Crystal; Symmetry; Functional; Remark; Estimated band gap [eV]
MoPt6Zn5; P-3m1, #164; ML-DFT-r2SCAN; -; 0.00
Nd2O2Y; I4/mmm, #139; ML-DFT-PBEsol; 4f levels left out; 0.00
NpS3Sc2; I4/mmm, #139; ML-DFT-r2SCAN; -; 0.00
Mn23Sb2Pd23Pt12; R3m; ML-DFT-r2SCAN; -; 0.00
Cr2Na2S6Sn; C2/m, #12; ML-r2SCAN+rVV10; -; 1.91
CN2Na; R-3m, #166; ML-r2SCAN+rVV10; -; 1.65
CN4Th2; Fd-3m, #227; ML-DFT-r2SCAN; -; 1.96
C13W10Zr3; P6_3/mmc, #194; ML-DFT-r2SCAN; -; 0.00